Surrogate-model predictions for known or invented materials

- rubidium potassium calcium chloride (RbKCa4Cl10) (space group P-42m): ML-r2SCAN+rVV10 me* 0.61 m₀
- cesium neptunium fluoride (Cs3NpF6) (space group C2/m): ML-r²SCAN me* 0.50 m₀
- NH4LiBeF4 (space group Pna21): ML-r²SCAN me* 0.62 m₀
- C13H9CoBrO5 (space group Imma): ML-r2SCAN+rVV10 me* 8.6 m₀
- calcium lanthanum lead bromide (Ca7LaPb3Br22) (space group C2/c): ML-r2SCAN+rVV10 me* 8.8 m₀
- PoNb(PO4)3 (space group R3c): ML-r²SCAN me* 2.71 m₀
- Si27As4 (space group I-43m): ML-r²SCAN me* 0.40 m₀
- sodium manganese fluoride (NaMnF5) (space group P-1): ML-r2SCAN+U me* 4.0 m₀
- As7H3NCl21F48 (space group P21/c): ML-r2SCAN+rVV10 me* 18.8 m₀
- sodium lutetium uranium sulfide (NaLuUS5) (space group Cmcm): ML-r2SCAN+rVV10 me* 9.3 m₀
- zinc beryllium telluride (ZnBe4Te5) (space group R3m): ML-r2SCAN+rVV10 me* 0.43 m₀
- lithium aluminum niobium oxide (LiAl2NbO6) (space group R3): ML-r²SCAN me* 3.9 m₀
- Mn10AlGaSi15O44 (space group P212121): ML-r2SCAN+U me* 0.70 m₀
- KCd2F5 (space group Immm): ML-r²SCAN me* 0.51 m₀
- Tl5Fe5I12Br8 (space group P-1): ML-r2SCAN+U+rVV10 me* 14.5 m₀
- C21H15NS2 (space group C2/c): ML-r2SCAN+rVV10 me* 5.3 m₀
- H17PtSN17 (space group P-1): ML-r2SCAN+rVV10 me* 10.7 m₀
- Li2Cd2SbP (space group R3m): ML-r²SCAN me* 0.087 m₀
- Nb2Se4O13 (space group P-1): ML-r²SCAN me* 2.75 m₀
- Cs2SiTe3 (space group C2/m): ML-r²SCAN me* 1.09 m₀
- sodium silver chloride (Na3AgCl4) (space group Pmn21): ML-r²SCAN me* 0.48 m₀
- AgCdAsO4 (space group I-4): ML-r²SCAN me* 0.35 m₀
- elpasolite Rb2NaGdF6: ML-r²SCAN me* 7.7 m₀
- Na6Mg9SiGe2As12 (space group Imm2): ML-r2SCAN+rVV10 me* 0.31 m₀